A fitted model's guesses (not simulated directly).

ML-r²SCAN run on TaFe4Ir5Ru2W2 in F-43m, (2 1 0) face finished: work function = 4.57 eV
ML-r2SCAN, quasi-harmonic to first order run on SeCoNi2 in Amm2 finished: αV/3 at 300 K (r2SCAN) = 15.3 ×10⁻⁶ K⁻¹
ML-r2SCAN+rVV10 with HSE06 band edges run on P63/mmc MoS2(0001) on F-43m CdS(100), fit 2 finished: valence band lineup (film measured from the substrate) = 0.09 eV
ML-HSE run on LiCuTlGaTe4 in Pc, neutral missing Te atom (v_Te), Te-rich finished: formation enthalpy = 1.59 eV
ML-r²SCAN run on amorphous Se52Al48 oxynitride with 18% N (remark: a learned potential made the glass) finished: formation energy E_f = -2.03 eV/atom
ML-r2SCAN with HSE06 band edges run on BePd/BAs (110) interface (remark: this method failed a lab check) finished: n-type Schottky barrier height = 1.50 eV
ML-r²SCAN run on gadolinium scandium phosphide GdScP4 in Cmmm finished: formation energy = -1.08 eV/atom
ML-r2SCAN+rVV10 run on film of rhombohedral RbErS2 (10-14) on rhombohedral MgPdF6 (01-12) (remark: this method failed a lab check) finished: ideal work of separation = 0.95 J/m²
ML-r²SCAN run on Fe2Co5Si in Pbam, (041) surface finished: work function = 4.89 eV
ML-r2SCAN+rVV10 run on K7Mg2SbSe2O12 in P63/mmc finished: bulk modulus K = 54 GPa
ML-HSE06 on a learned potential's paths run on GeNbO4 in I4_1/amd, migration of the O vacancy, ion charge: -2, path: the easiest finished: activation energy for migration = 0.83 eV
ML-r²SCAN run on yttrium gallium silicide Y6GaSi2 in Immm finished: formation energy = -0.60 eV/atom
ML-r2SCAN+rVV10 run on calcium tin iodide Ca4SnI4 in C2/m finished: isotropic average of the lattice thermal conductivity tensor at 300 K without isotopic disorder (phonon Boltzmann equation, r2SCAN meta-GGA) = 1.30 W/(m K)
ML-r2SCAN+rVV10 run on NiPt17S36 in P2/m finished: mh* = 1.43 m_0
ML-r²SCAN run on zinc phosphide Zn3P2 in Pbca finished: predicted band gap = 0.72 eV
ML-r2SCAN+rVV10 run on amorphous Ge0.41As0.1Sb0.28Te0.21 (remark: a learned potential made the glass) finished: Young's modulus (Y) = 38.1 GPa
ML-r²SCAN run on LiSrScBr6 in P-31c, temperature: 300 finished: isotropic average of the lattice thermal conductivity tensor at 300 K without isotopic disorder (phonon Boltzmann equation, r2SCAN meta-GGA) = 0.64 W/(m K)
ML-r²SCAN run on crystalline Hf/HfSiO4 gate stack (remark: a learned potential made the glass) finished: unrelaxed work of separation = 3.13 J/m²
ML-r2SCAN+rVV10 run on Ac3As2N4 in C2/m, (3 1 0) face finished: work function = 3.14 eV
ML-r2SCAN with HSE06 band edges run on V3Si/GaN (0001) interface (remark: this method failed a lab check) finished: n-type Schottky barrier height = 0.42 eV
ML-HSE run on potassium mercury indium telluride KHg3InTe5 in P2_13 finished: predicted band gap = 1.11 eV
ML-r²SCAN run on FeGa2S4 in P-42m, (001) surface, from the bulk band edges finished: ionization energy = 5.86 eV
ML-r²SCAN run on silver iron sulfide Ag2FeS3 in Cc finished: bulk modulus K = 60 GPa
ML-r²SCAN run on PrCu4Ga8 intermetallic in I4/mmm finished: formation energy = -0.20 eV/atom